ML-HSE predicts that a (102) slab of In3CrS6 in P21/m, #11 (from the bulk band edges) has a VBM depth below vacuum of 6.6 eV. ML-HSE gives a (001) slab of TlNbV2O8 in Pnma, #62 (from the bulk band edges) a VBM depth below vacuum of 7.9 eV. ML-HSE predicts that a (100) slab of BaMnS2 in Cmcm, #63 (from the bulk band edges) has a VBM depth below vacuum of 5.2 eV. ML-r²SCAN+rVV10 predicts that a (100) slab of Ba2SnSbP in P21/m, #11 (from the bulk band edges) has a VBM depth below vacuum of 3.5 eV. ML-HSE predicts that the (10-11) surface of SrMg2O3 in P-3m1 (from the bulk band edges) has a VBM depth below vacuum of 4.5 eV. ML-HSE gives a (100) slab of NaUO2(GdO3) in Pbcm, #57 (from the bulk band edges) a VBM depth below vacuum of 6.2 eV. ML-r²SCAN predicts that a (011) slab of CaVO2(AsO4) in P21/c, #14 (from the bulk band edges) has a VBM depth below vacuum of 7.9 eV. ML-r²SCAN predicts that the (010) surface of CdSiAsP in Cc (from the bulk band edges) has a VBM depth below vacuum of 5.3 eV. ML-HSE predicts that a (11-1) slab of Cs2KLaF6 in C2/c, #15 (from the bulk band edges) has a VBM depth below vacuum of 8.0 eV. ML-r²SCAN+rVV10 gives the (001) surface of ReCl4 in P2/c (from the bulk band edges) a VBM depth below vacuum of 6.9 eV. ML-HSE gives the (010) surface of C12H20N4O12P4 in P-1 (from the bulk band edges) a VBM depth below vacuum of 7.2 eV. ML-r²SCAN predicts that a (0001) slab of Ca2H3I in P-3m1, #164 (from the bulk band edges) has a VBM depth below vacuum of 4.9 eV. ML-r²SCAN+U predicts that a (100) slab of Fe2O2(WO3) in P21/c, #14 (from the bulk band edges) has a VBM depth below vacuum of 4.9 eV. ML-r²SCAN+rVV10 gives a (112) slab of C12H8O3S in P-1, #2 (from the bulk band edges) a VBM depth below vacuum of 5.9 eV. ML-r²SCAN predicts that a (0001) slab of rubidium peroxide (Rb2O2) in P63/mmc, #194 (from the bulk band edges) has a VBM depth below vacuum of 1.7 eV. ML-r²SCAN gives a (221) slab of La3HfZr3SbO11 in P42/mmc, #131 (from the bulk band edges) a VBM depth below vacuum of 3.4 eV. ML-r²SCAN+U gives a (101) slab of Sr2YbIn2Mo2O11 in I-4, #82 (from the bulk band edges) a VBM depth below vacuum of 4.1 eV. ML-r²SCAN predicts that a (0001) slab of lithium hexafluoroantimonate (LiSbF6) in R-3, #148 (from the bulk band edges) has a VBM depth below vacuum of 11.1 eV. ML-HSE predicts that a (010) slab of AlHTe in P21, #4 (from the bulk band edges) has a VBM depth below vacuum of 5.9 eV. ML-r²SCAN+rVV10 gives a (-111) slab of C2H10Ti2Sn4N2O12 in P-1, #2 (from the bulk band edges) a VBM depth below vacuum of 5.8 eV. ML-r²SCAN+rVV10 predicts that a (010) slab of ordered Cd0.5Zn0.5Cl2 in Pbcn, #60 (from the bulk band edges) has a VBM depth below vacuum of 8.2 eV. ML-HSE gives a (100) slab of ordered Sr2Ge0.5Si0.5B2O7 in P-4, #81 (from the bulk band edges) a VBM depth below vacuum of 7.2 eV. ML-r²SCAN gives a (100) slab of yttrium tantalate (YTaO4) in C2/c, #15 (from the bulk band edges) a VBM depth below vacuum of 7.5 eV. ML-r²SCAN predicts that a (103) slab of Ac3YTe2O4 in I4/mmm, #139 (from the bulk band edges) has a VBM depth below vacuum of 3.8 eV.